Machine-learning estimates, not calculations

| Formula | Space group | System | Method | Remark | Result |
|---|---|---|---|---|---|
| wurtzite AlN | P63mc | In on Al's site next to interstitial Cl | ML-HSE06 | shallow levels aren't counted | transition level above valence band (+1/0) 3.08 eV |
| GaP (gallium phosphide) | - | C(Ga)-Be(Ga) | surrogate HSE06 | - | binding energy (positive if they attract) (Be_Ga(-1) + C_Ga(-1) → Be_Ga–C_Ga(-2)) -0.21 eV |
| cubic calcium fluoride | - | Ni(i)-Cd(Ca) | ML-estimated HSE06 | shallow levels aren't counted | transition level above valence band (0/-2) 8.31 eV |
| beta-Ga2O3 | C2/m | In on Ga's site next to interstitial K | estimated HSE06 | - | binding energy (positive if they attract) (Fermi level at the host's own trapped hole's level) 0.06 eV |
| 3C-silicon carbide | - | vacancy-assisted diffusion of substitutional cadmium on silicon sites, 2+ charge state | ML-HSE06 | - | migration barrier 5.15 eV |
| Y2O3 | Ia-3 | Hf migration by the vacancy mechanism, bixbyite, on Y's site, paired with a vacancy of Y, charge -2 | ML-predicted r2SCAN | - | migration barrier 3.18 eV |
| alpha-quartz SiO2 | P3221 | C on O's site next to a vacancy of Si | ML-predicted HSE06 | shallow levels aren't counted | transition level above valence band (0/-1) 4.58 eV |
| bulk 2H-tungsten disulfide | - | P(i) diffusion, 3+ charge state | estimated r2SCAN | - | migration barrier 1.57 eV |